Values estimated by a neural network for known or invented materials (not calculations).

| Formula | Theory | Remark | Electron barrier [eV] |
|---|---|---|---|
| 4H-SiC(0001) with a GdSi$_{2}$ overlayer | ML-r2SCAN with HSE06 band edges | this method failed a lab check; 4f levels left out | 1.08 |
| Si(100) with a TaPt$_{3}$ overlayer, with interfacial Se | ML-r2SCAN with HSE06 band edges | this method failed a lab check | 0.44 |
| ZrSi on AlN(0001) | ML-r2SCAN with HSE06 band edges | this method failed a lab check | 2.51 |
| Ge(111) with a RhSi overlayer | ML-r2SCAN with HSE06 band edges | this method failed a lab check | 0.66 |
| AlGaN$_{2}$(0001) with a Lu$_{5}$Si$_{3}$ overlayer | ML-r2SCAN with HSE06 band edges | this method failed a lab check | 0.88 |
| β-Ga$_{2}$O$_{3}$(010) with a PtBi$_{2}$ overlayer | ML-r2SCAN with HSE06 band edges | this method failed a lab check | 0.91 |
| Pt3Sn on N-terminated diamond(001) | ML-r2SCAN with HSE06 band edges | this method failed a lab check | 3.29 |
| Ge(110) with a VAu$_{2}$ overlayer | ML-r2SCAN with HSE06 band edges | this method failed a lab check | 0.65 |
| H-terminated diamond(100) with an Er$_{3}$Si$_{5}$ overlayer | ML-r2SCAN with HSE06 band edges | this method failed a lab check; 4f levels left out | 4.31 |
| AlN(10$\bar{1}$0) with a LaIr$_{5}$ overlayer | ML-r2SCAN with HSE06 band edges | this method failed a lab check | 3.06 |
| InAlAs$_{2}$(001) with a LaGe overlayer | ML-r2SCAN with HSE06 band edges | this method failed a lab check | 0.17 |
| Cd$_{2}$SeTe(110) with a Hf$_{3}$Rh$_{5}$ overlayer | ML-r2SCAN with HSE06 band edges | this method failed a lab check | -0.22 |
| In$_{2}$AsP(001) with a Ni$_{3}$Sb overlayer | ML-r2SCAN with HSE06 band edges | this method failed a lab check | 0.00 |
| GaAs(110) with an YNi overlayer | ML-r2SCAN with HSE06 band edges | this method failed a lab check | 0.51 |
| HfGe on AlGaAs2(001) | ML-r2SCAN with HSE06 band edges | this method failed a lab check | 0.84 |
| Ge(110) with a TaIr overlayer | ML-r2SCAN with HSE06 band edges | this method failed a lab check | 0.53 |
| ZnO(000$\bar{1}$) with a NiAs overlayer | ML-r2SCAN with HSE06 band edges | this method failed a lab check | 0.47 |
| AlN(000$\bar{1}$) with a HfPd$_{3}$ overlayer | ML-r2SCAN with HSE06 band edges | this method failed a lab check | 2.50 |
| ZrIr2 on β-Ga2O3(001) | ML-r2SCAN with HSE06 band edges | this method failed a lab check | 0.09 |
| AlGaAs$_{2}$(110) with a Ca$_{2}$In overlayer | ML-r2SCAN with HSE06 band edges | this method failed a lab check | 0.74 |
| ZrNi2Ga on Ga2AsP(001) | ML-r2SCAN with HSE06 band edges | this method failed a lab check | 0.91 |
| H-terminated diamond(100) with a ScPt overlayer | ML-r2SCAN with HSE06 band edges | this method failed a lab check | 4.47 |
| diamond(110) with a Mo$_{8}$P$_{5}$ overlayer | ML-r2SCAN with HSE06 band edges | this method failed a lab check | 4.36 |
| InAlAs$_{2}$(110) with an Er$_{5}$Si$_{3}$ overlayer | ML-r2SCAN with HSE06 band edges | this method failed a lab check; 4f levels left out | 0.32 |
| AlN(000$\bar{1}$) with a BaSi$_{6}$ overlayer | ML-r2SCAN with HSE06 band edges | this method failed a lab check | 1.95 |
| AlGaAs$_{2}$(001) with a TiGa$_{3}$ overlayer | ML-r2SCAN with HSE06 band edges | this method failed a lab check | 0.84 |
| c-BN(110) with a LaZn overlayer | ML-r2SCAN with HSE06 band edges | this method failed a lab check | 2.56 |
| ScNi2 on β-Ga2O3(010) | ML-r2SCAN with HSE06 band edges | this method failed a lab check | 0.20 |
| InAs(100) with a BeCu overlayer | ML-r2SCAN with HSE06 band edges | this method failed a lab check | -0.41 |
| ZrSi on H-terminated diamond(111) | ML-r2SCAN with HSE06 band edges | this method failed a lab check | 4.34 |
| 4H-SiC(000$\bar{1}$) with a Pd$_{2}$Si overlayer | ML-r2SCAN with HSE06 band edges | this method failed a lab check | 1.27 |
| F-terminated diamond(100) with a PdGe overlayer | ML-r2SCAN with HSE06 band edges | this method failed a lab check | 1.57 |